Machine-learning estimates, not calculations

ML-estimated r2SCAN+rVV10 run on tantalum nitride (10-10) [P-62m]/orthorhombic copper germanium telluride (010) stack finished: work per unit area to separate the interface into two free surfaces = 2.14 J m-2
ML-estimated r2SCAN+rVV10 run on rhombohedral RbTmS2(10-11)/trigonal neodymium oxyselenide (01-11) stack finished: work per unit area to separate the interface into two free surfaces = 0.92 J m-2